orthorhombic RbKAgNbSe4 [No. 43] by ML-r²SCAN+rVV10 -> electron effective mass m* 2.2 m_e
tetragonal Zn2SbI [No. 122] by ML-r²SCAN+rVV10 -> electron effective mass m* 0.13 m_e
tetragonal Sr3Ga2Mo3O14 [No. 99] by ML-r²SCAN+U+rVV10 -> electron effective mass m* 2.1 m_e
monoclinic Ti6SnP2WO17 [No. 12] by ML-r²SCAN+U -> electron effective mass m* 6 m_e